| Crystal | Space group | Functional | Imaginary permittivity ε″ at 633 nm |
|---|---|---|---|
| Pt3Sr2As | No. 69 | ML-r2SCAN | 15 |